Rough figures, taken from calculations and perturbed at random

approximate HSE06 gives a C atom occupying a N site next to the N vacancy in wurtzite GaN (P63mc) a complex binding energy for total charge 0 of 0.34 eV. approximate HSE06 gives Si on Zr's site next to Ta on Zr's site in monoclinic ZrO2 a pair binding energy (Si_Zr(0) + Ta_Zr(+1) → Si_Zr–Ta_Zr(+1)) of 0.07 eV. approximate HSE06 gives the V_O-V_O complex in o-HfO2 (Pca21) a stabilization energy of the pair in v_O(+1) + v_O(+1) → v_O–v_O(+2) of 0.12 eV. approximate HSE06 predicts that a complex of B on the C site and substitutional Ge on the Si sublattice in 4H-SiC (P63mc) has an energy lowering upon pairing, B_C(0) + Ge_Si(0) → B_C–Ge_Si(0) of 0.51 eV.